Estimates for ideal, clean interfaces

crystal, method, remark, work of separation [J/m2]
LaMg2(111) (Fd-3m)/4H SiC(0001)B junction, ML-r²SCAN+rVV10, this method failed a lab check: work of separation, 3.79